A fitted model's guesses (not first-principles results)

Calculations on Mn4Cu3Ni21Ag28 intermetallic (space group Fmm2) with ML-DFT-r2SCAN (remark: without LO-TO splitting) yield a top zone-centre optical mode of 263 cm^-1.
With ML-DFT-r2SCAN, we obtain for monazite-type SrCrO4 a formation enthalpy of -2.6 eV atom⁻¹.
Calculations on Ni2In3 (01-11) (P-3m1) on Sr3GaN3 (0001) (P6_3/m) with ML-r2SCAN+rVV10 (remark: this method failed a lab check) yield a W_sep of 1.3 J/m^2.
With ML-DD-RSH-CAM, we obtain for a Sr dopant on a Li site in lithium potassium gallium sulfide LiKGa2S4 (space group I-42m) (remark: further charges may be stable) a charge-state transition level (1+/0) referenced to the VBM of 4.0 eV.
With ML-DFT-r2SCAN, we obtain for the (201) facet of Al20Ga3Zn18As19Se20 (space group Cm) an E_vac − E_VBM of 5.0 eV.
With ML-r2SCAN with HSE06's shift, we obtain for amorphous Li0.49Al0.31Si0.2O1.11 (remark: a learned potential made the glass; this method failed a lab check) an estimated Tauc gap of 5.9 eV.
With ML-r2SCAN+rVV10, we obtain for R-3m PtTe(0001) on I4/mmm Ba3In2O6(001) (remark: this method failed a lab check) a W_sep of 0.4 J/m^2.
Calculations on a neutral missing Ag atom in Ag6InTl2Al3Te12 (space group I-4) (Ag-rich) with ML-DFT-r2SCAN yield an E_form of 0.5 eV.
With ML-DFT-r2SCAN, we obtain for a film of ScB2 on F-terminated diamond (111) a γ_int of -4.5 J/m^2.
With ML-HSE06+SOC, we obtain for the GaAs–GaSb0.1875As0.8125 heterointerface, coherently strained to (110)-oriented AlAs0.875Sb0.125 (remark: this method failed a lab check) a hole barrier from GaAs into GaAs0.8125Sb0.1875 of -0.2 eV.
Calculations on amorphous Hf0.74Sn0.26Ox with ML-r2SCAN+rVV10 (remark: a learned potential made the glass) yield a density ρ of 8.7 g cm⁻³.
With ML-DFT-HSE06, we obtain for MgCaPBr (space group R-3m) an estimated electronic band gap of 2.9 eV.
With ML-r2SCAN+rVV10, we obtain for C28H22Cu2I2O8 (space group P-1) an electron band mass of 19 mₑ.
With ML-DFT-HSE06, we obtain for the thallium cerium actinium sulfide Tl2CeAcS4 (space group P2/m) an estimated electronic band gap of 2.8 eV.
Calculations on Rh8Al8Ti7ScMg8 (space group Pmmm) with ML-DFT-r2SCAN yield a B0 of 119 GPa.
Calculations on a solid solution of beryllium in copper at a temperature of 700 K with ML-DFT-r2SCAN yield a free energy of grain boundary segregation of -0.4 eV.
With ML-DFT-r2SCAN, we obtain for a film of AgRh on SiO2 (remark: a learned potential made the glass; this method failed a lab check) an effective work function of 4.0 eV.
Calculations on Au2PtRuCuTi4 (space group R3m) with ML-DFT-r2SCAN yield a formation enthalpy of -0.5 eV atom⁻¹.
With ML-r2SCAN+rVV10, we obtain for amorphous Se0.56Al0.44 (remark: a learned potential made the glass) an elastic modulus (E) of 44 GPa.
Calculations on amorphous Si0.46Al0.34Ta0.2O1.93 with ML-DFT-r2SCAN (remark: a learned potential made the glass) yield a formation energy E_f of -3.0 eV atom⁻¹.
With ML-r2SCAN+rVV10 with HSE06 band edges, we obtain for LiF (100) (Fm-3m)/RbHoSe2 (10-14) (R-3m), fit 3 (remark: 4f levels left out) a hole barrier from LiF into RbHoSe2 of -5.3 eV.
Calculations on Ce(111) on HfGeO4(112) (scheelite structure) with ML-r2SCAN+rVV10 (remark: this method failed a lab check) yield a W_sep of 2.9 J/m^2.
With ML-r2SCAN with HSE06 band edges, we obtain for PdSn4 on Si(110) (remark: this method failed a lab check) an n-type SBH of 0.7 eV.
With ML-r2SCAN with HSE06's shift, we obtain for amorphous Ge44Ta28Ti16Si12 oxide (remark: a learned potential made the glass; this method failed a lab check) an estimated Tauc gap of 4.8 eV.